A fitted model's guesses for possibly hypothetical materials.

Y3Pd2Si4 (C2/m); ML-r2SCAN meta-GGA; K/μ 1.91
Mg4Rh2SnSi (P-6m2); ML-r2SCAN meta-GGA; solar absorptivity of the opaque material 43.7 %
tetragonal Cs<sub>2</sub>CuTlBr<sub>5</sub> (P4/mmm); ML-r²SCAN+SOC; valence-band spin-splitting coefficient α 0.0000 eV Å
Sc2Fe4GaGe3 (P-4m2); ML-r2SCAN meta-GGA; electrical resistivity times electron mean free path (ρ·λ) for transport along the best axis 16.8 ×10⁻¹⁶ Ω m²